{"formula": "Na(110) on V-ended V3Si(001) (A15 structure)", "xc": "ML-r²SCAN+rVV10", "remark": "this method failed a lab check", "work of separation [J/m²]": 1.31}
{"formula": "CsNB2O6 (112)", "sg": "Pmn21, #31", "xc": "ML-r2SCAN", "ionization potential [eV]": 6.36}
{"formula": "CaSnO3/LaGa0.5Sc0.5O3 on YScO3(001)", "xc": "an ML model of a dielectric-dependent hybrid + spin-orbit coupling", "remark": "this method failed a lab check", "hole barrier from the first layer into the second [eV]": -0.80}
{"formula": "Y3Au3Bi2Sb2", "sg": "I213", "case": "temperature: 300", "xc": "ML-r2SCAN", "mean lattice thermal conductivity with one isotope of each element at 300 K by the Boltzmann equation in r2SCAN [W/(m K)]": 1.29}
{"formula": "Ag3RuY3Si2", "sg": "P-62m, #189", "case": "(Ag_Si + Si_Ag) defect complex, charge: 0", "xc": "ML-r2SCAN", "energy to exchange two nearby atoms [eV]": 0.71}
{"formula": "WTaCuO7 (001)", "sg": "P1, #1", "xc": "ML-r2SCAN", "adsorption energy of OH by r2SCAN [eV]": 1.55}
{"formula": "Rh7IrZn8Nb14Ta2", "sg": "Cmmm, #65", "xc": "ML-HSE06", "estimated band gap [eV]": 0.00}
{"formula": "AgScP2Se6", "sg": "P-31c", "xc": "ML-r²SCANh", "electronic permittivity": 6.89}
{"formula": "amorphous 77HfO2–23GeO2 (mol%)", "xc": "ML-r²SCAN with HSE06's shift", "remark": "a learned potential made the glass; this method failed a lab check", "estimated Tauc gap [eV]": 5.30}
{"formula": "ScNi/ZnTe (001)", "xc": "ML-r²SCAN with HSE06 band edges", "remark": "this method failed a lab check", "electron barrier [eV]": 0.88}
{"formula": "Ni2SrCa7 (110)", "sg": "C2/m, #12", "xc": "ML-r2SCAN", "work function [eV]": 2.68}
{"formula": "BaBe3ZnTeSe4", "sg": "P-1", "xc": "ML-r²SCAN+rVV10", "formation energy [eV/atom]": -1.06}